ML-r2SCAN predicts that CsK3Bi2O5 in Cm (remark: without LO-TO splitting) has a highest phonon wavenumber at q = 0 (without LO–TO splitting) of 627 1/cm.
ML-r2SCAN+rVV10 predicts that Co7NiP4 in Pm (remark: without LO-TO splitting) has a highest phonon wavenumber at q = 0 (without LO–TO splitting) of 471 1/cm.
ML-r2SCAN+rVV10 gives La2Zn3P4 in Pmn21 (remark: without LO-TO splitting) a highest phonon wavenumber at q = 0 (without LO–TO splitting) of 348 1/cm.
ML-r2SCAN+U predicts that Ni(TiO)2(PO4)2 in P21/c (remark: without LO-TO splitting) has a highest phonon wavenumber at q = 0 (without LO–TO splitting) of 1152 1/cm.
ML-r2SCAN gives BaCuScSeS2 in Cmcm (remark: without LO-TO splitting) a highest phonon wavenumber at q = 0 (without LO–TO splitting) of 303 1/cm.
ML-r2SCAN gives Ca3MgS4 in P212121 (remark: without LO-TO splitting) a highest phonon wavenumber at q = 0 (without LO–TO splitting) of 346 1/cm.
ML-r2SCAN+rVV10 predicts that Cs4Zn2Ge2AsP6 in R3 (remark: without LO-TO splitting) has a highest phonon wavenumber at q = 0 (without LO–TO splitting) of 422 1/cm.
ML-r2SCAN+rVV10 gives AgScTe2 in R3m (remark: without LO-TO splitting) a highest phonon wavenumber at q = 0 (without LO–TO splitting) of 244 1/cm.
ML-r2SCAN0 gives TlRuTeO6 in P312 (remark: without LO-TO splitting) a highest phonon wavenumber at q = 0 (without LO–TO splitting) of 689 1/cm.
ML-r2SCAN+U gives AgMo(SO4)2 in C2/m (remark: without LO-TO splitting) a highest phonon wavenumber at q = 0 (without LO–TO splitting) of 1281 1/cm.
ML-r2SCAN+U predicts that CsCrH2F6 in C2/m (remark: without LO-TO splitting) has a highest phonon wavenumber at q = 0 (without LO–TO splitting) of 2889 1/cm.
ML-r2SCAN gives Sn3S2Cl2 in C2/m (remark: without LO-TO splitting) a highest phonon wavenumber at q = 0 (without LO–TO splitting) of 278 1/cm.
ML-r2SCAN predicts that KCd(SiO3)F in P-6c2 (remark: without LO-TO splitting) has a highest phonon wavenumber at q = 0 (without LO–TO splitting) of 1023 1/cm.
ML-r2SCAN predicts that RaEr2O4 in Pnma (remark: without LO-TO splitting) has a highest phonon wavenumber at q = 0 (without LO–TO splitting) of 581 1/cm.
ML-r2SCAN predicts that Ba2SiC2 in Cmce (remark: without LO-TO splitting) has a highest phonon wavenumber at q = 0 (without LO–TO splitting) of 1042 1/cm.
ML-r2SCAN gives Cs4In4Si4O15 in P1 (remark: without LO-TO splitting) a highest phonon wavenumber at q = 0 (without LO–TO splitting) of 1050 1/cm.
ML-r2SCAN+rVV10 gives Ba2SrBi2 in P-3m1 (remark: without LO-TO splitting) a highest phonon wavenumber at q = 0 (without LO–TO splitting) of 110 1/cm.
ML-r2SCAN+rVV10 predicts that MnCuS2 in C2/m (remark: without LO-TO splitting) has a highest phonon wavenumber at q = 0 (without LO–TO splitting) of 350 1/cm.
ML-r2SCAN+U gives Sn2FeGe2O7 in P21212 (remark: without LO-TO splitting) a highest phonon wavenumber at q = 0 (without LO–TO splitting) of 832 1/cm.
ML-r2SCAN+U gives ScIn7Ni24O36 in R-3 (remark: without LO-TO splitting) a highest phonon wavenumber at q = 0 (without LO–TO splitting) of 616 1/cm.
ML-r2SCAN+rVV10 gives elpasolite Cs2KTbCl6 (remark: without LO-TO splitting) a highest phonon wavenumber at q = 0 (without LO–TO splitting) of 296 1/cm.
ML-HSEsol predicts that CsLiHfS3 in Cmcm (remark: without LO-TO splitting) has a highest phonon wavenumber at q = 0 (without LO–TO splitting) of 435 1/cm.
ML-r2SCAN predicts that TbZn5 in P6/mmm (remark: without LO-TO splitting) has a highest phonon wavenumber at q = 0 (without LO–TO splitting) of 238 1/cm.
ML-r2SCAN+rVV10 gives BaMg2Sb2 in Pm (remark: without LO-TO splitting) a highest phonon wavenumber at q = 0 (without LO–TO splitting) of 260 1/cm.
ML-r2SCAN+U gives SrMg2F8 in C2 (remark: without LO-TO splitting) a highest phonon wavenumber at q = 0 (without LO–TO splitting) of 556 1/cm.
ML-r2SCAN predicts that scandium monosilicide in Cmcm (remark: without LO-TO splitting) has a highest phonon wavenumber at q = 0 (without LO–TO splitting) of 393 1/cm.
ML-r2SCAN predicts that Y2GeO5 in I41/amd (remark: without LO-TO splitting) has a highest phonon wavenumber at q = 0 (without LO–TO splitting) of 834 1/cm.
ML-r2SCAN predicts that La5AgS8 in I-4 (remark: without LO-TO splitting) has a highest phonon wavenumber at q = 0 (without LO–TO splitting) of 282 1/cm.
ML-r2SCAN predicts that Ba3Fe15Si4Sn in Pm-3m (remark: without LO-TO splitting) has a highest phonon wavenumber at q = 0 (without LO–TO splitting) of 371 1/cm.
ML-r2SCAN predicts that CrAlGe in P4/nmm (remark: without LO-TO splitting) has a highest phonon wavenumber at q = 0 (without LO–TO splitting) of 338 1/cm.
ML-r2SCAN+rVV10 gives NbHKN4O in P21/c (remark: without LO-TO splitting) a highest phonon wavenumber at q = 0 (without LO–TO splitting) of 3611 1/cm.
ML-r2SCAN gives K3Gd(PO4)2 in P21/m (remark: without LO-TO splitting) a highest phonon wavenumber at q = 0 (without LO–TO splitting) of 1127 1/cm.